# Values estimated by a neural network for known or invented materials

Task: estimate the ML-r²SCAN result for C8H8Br4 [P21/c].
Answer: electronic permittivity by r2SCAN 3.2

Q: What does ML-r2SCAN and r2SCAN+rVV10 give for Na2GaAlSe4 (sodium gallium aluminum selenide) [No. 82]?
A: The electronic permittivity is 4.7.

Q: What does ML-r2SCAN and r2SCAN+rVV10 give for ScSbTe2S [P-4m2]?
A: The electronic permittivity is 19.

Q: What does ML-r²SCAN give for TlV3O9 (thallium vanadium oxide) [No. 15]?
A: The electronic permittivity is 4.0.

Q: What does ML-HSE06 give for Bi4SeS5 [C2/m]?
A: The electronic permittivity is 14.

Task: estimate the ML-r²SCAN result for CuVP2S6 [P1].
Answer: electronic permittivity 7.7

Q: What does ML-HSE06 give for BaMgTa6Nb6O32 [No. 36]?
A: The electronic permittivity is 4.5.

Task: estimate the ML-HSE06, on the structure from r2SCAN+U result for GaNbO4 [C2/m].
Answer: electronic permittivity in HSE06 4.0

Task: estimate the ML-HSE06 result for ZrSi8Sn7N16O8 [C2].
Answer: electronic permittivity 4.2

Task: estimate the ML-HSEsol result for LiZnAlSb2 [P-4m2].
Answer: electronic permittivity 12

Q: What does ML-HSE06 give for La2S2O9 [C2]?
A: The electronic permittivity is 2.9.

Task: estimate the ML-HSE06 result for Al3V2InGa2O14 [No. 2].
Answer: electronic permittivity 3.5

Task: estimate the ML-HSE06 result for Sr2NiH4 (strontium nickel hydride) [No. 59].
Answer: electronic permittivity 5.6

Q: What does ML-HSEsol give for cubic silver tantalate?
A: The electronic permittivity is 5.4.

Task: estimate the ML-r²SCAN result for Ag2Cu2CaCdSi2Te8 [No. 1].
Answer: electronic permittivity by r2SCAN 9

Task: estimate the ML-r²SCAN result for NaBaAlS3 (sodium barium aluminum sulfide) [No. 62].
Answer: electronic permittivity by r2SCAN 4.2